Output of a DFT surrogate for real and hypothetical materials (not simulated directly)

ML-r²SCAN run on La2VN2 (C2/m) finished: cohesive energy E_c = 5.7 eV/atom
ML-r²SCAN run on URh2B2C (I4/mmm) finished: cohesive energy E_c = 6.7 eV/atom
ML-r²SCAN run on La3Zr3TiN8 (R-3m) finished: cohesive energy E_c = 6.5 eV/atom
ML-r²SCAN run on La3Pu2Ti3Co4Si3 (R-3m) finished: cohesive energy E_c = 4.9 eV/atom
ML-r²SCAN run on Sr2MgCu3As4 (P-4m2) finished: cohesive energy E_c = 3.5 eV/atom
ML-r²SCAN run on ZrTa2SiN2 (P-62c) finished: cohesive energy E_c = 7.1 eV/atom
ML-r²SCAN run on MnTa4Te8 (P6_3/mmc) finished: cohesive energy E_c = 4.5 eV/atom
ML-r²SCAN run on MgTiAu (R3c) finished: cohesive energy E_c = 3.7 eV/atom
ML-r²SCAN run on RbK3Cu12O8 (P-3m1) finished: cohesive energy E_c = 3.9 eV/atom
ML-r²SCAN run on NiPd6Al (P4/mmm) finished: cohesive energy E_c = 4.4 eV/atom
ML-r2SCAN+rVV10 run on AgSnAsSe3 (P21/m) finished: cohesive energy E_c = 3.2 eV/atom
ML-r²SCAN run on Zr2Ir2Pt (P6_3/mmc) finished: cohesive energy E_c = 7.2 eV/atom
ML-r²SCAN run on YRh4Zn3 (P4/mmm) finished: cohesive energy E_c = 4.3 eV/atom
ML-r²SCAN run on MoFeGe (Pnma) finished: cohesive energy E_c = 4.8 eV/atom
ML-r2SCAN+rVV10 run on USPb (F-43m) finished: cohesive energy E_c = 5.0 eV/atom
ML-r²SCAN run on La2MgSiAs4 (P1) finished: cohesive energy E_c = 4.3 eV/atom
ML-r²SCAN run on NiFeY3Mo17S39 (P1) finished: cohesive energy E_c = 4.8 eV/atom
ML-r²SCAN run on Y11Au4In9 (Cmmm) finished: cohesive energy E_c = 4.1 eV/atom
ML-r²SCAN run on Mg5Au4Al (P4/mmm) finished: cohesive energy E_c = 3.1 eV/atom
ML-r²SCAN run on Ca4P2O9 (Pbcn) finished: cohesive energy E_c = 5.9 eV/atom
ML-r²SCAN run on NpRh2Si2 (I4/mmm) finished: cohesive energy E_c = 6.0 eV/atom
ML-r2SCAN+rVV10 run on Al2Te (P-3m1) finished: cohesive energy E_c = 3.4 eV/atom
ML-r²SCAN run on Ti2Mn2FeSb (P-3m1) finished: cohesive energy E_c = 4.0 eV/atom
ML-r²SCAN run on Mg2Ga2Se5 (P-3m1) finished: cohesive energy E_c = 3.5 eV/atom
ML-r²SCAN run on BeSi5Sb2 (P-4m2) finished: cohesive energy E_c = 4.0 eV/atom
ML-r²SCAN run on BaZr2Ti4O13 (C2/m) finished: cohesive energy E_c = 6.9 eV/atom
ML-r²SCAN run on Li6V4Al5H30 (I4) finished: cohesive energy E_c = 2.9 eV/atom
ML-r²SCAN run on Na3Sc8Cr5CS12 (R-3m) finished: cohesive energy E_c = 4.9 eV/atom
ML-r²SCAN run on VMn2IrAs2 (Pmc2_1) finished: cohesive energy E_c = 4.4 eV/atom
ML-r²SCAN run on SrMg3GePt3 (Pmmm) finished: cohesive energy E_c = 4.2 eV/atom
ML-r²SCAN run on CaZn2GaIn (Imm2) finished: cohesive energy E_c = 2.4 eV/atom
ML-r2SCAN+rVV10 run on MgZn2Al2Te6 (C2) finished: cohesive energy E_c = 3.1 eV/atom